Output of a DFT surrogate for real and hypothetical materials (not simulated directly):

We ran ML-r2SCAN on Mn3CrFe4 (Amm2) and found that its interband contribution to ε2 at 1 eV is 37.6.
When Hf₁₀ScAlZnAu₄ (R3̄m, rhombohedral) is calculated with ML-r2SCAN, the dip position in the reflection spectrum is 539 nm.